| crystal | theory | remark | interface separation energy [J m⁻²] |
|---|---|---|---|
| ErSb(100)/As2Se3(010) stack | ML-r2SCAN+rVV10 | this method failed a lab check | 0.44 |
| YGe(111)/PbS(100) stack | ML-r2SCAN+rVV10 | this method failed a lab check | 1.02 |
| Pnnm RuAs2(101) on R-3m Th3N4(0001) | ML-r2SCAN+rVV10 | this method failed a lab check | 1.56 |
| R-3c Al2O3(01-12) on Pn-3m Cu2O(111) | ML-r2SCAN+rVV10 | this method failed a lab check | 1.56 |
| Zn2SnO4(101) [spinel (111)]/BaNb7O9(001) stack | ML-r2SCAN+rVV10 | this method failed a lab check | 1.84 |
| Ni2Si(101)/BaCu2Se2(001) stack | ML-r2SCAN+rVV10 | this method failed a lab check | 2.14 |
| GaP(110)/B6As(0001) stack | ML-r2SCAN+rVV10 | this method failed a lab check | 2.43 |
| Pd5B2(100)/PrBr3(10-10) stack | ML-r2SCAN+rVV10 | this method failed a lab check | 0.59 |